Values estimated by a neural network for possibly hypothetical materials (not simulated directly):

compound, symmetry, method, remark, result
monoclinic NaMnSn2F11, #12, ML-r2SCAN meta-GGA, -, hole effective mass 19.8 m0
NdSF(001)/CuInS2(110) heterojunction, -, ML-r2SCAN+rVV10 with HSE06 band edges, 4f levels left out, valence band offset of NdSF with respect to CuInS2 -1.37 eV
a-SiO2/a-HfO2 heterostructure with a ternary oxide interlayer of 50 cation% In and 50 cation% Y at a cation sheet density of 3.6×10¹⁴ cm⁻², -, ML-r2SCAN meta-GGA, a learned potential made the glass; this method failed a lab check; the HfO2 is largely crystalline, ΔVt -0.263 V
orthorhombic ScRh5, #25, ML-r2SCAN meta-GGA, -, plasma frequency ω_p 4.72 eV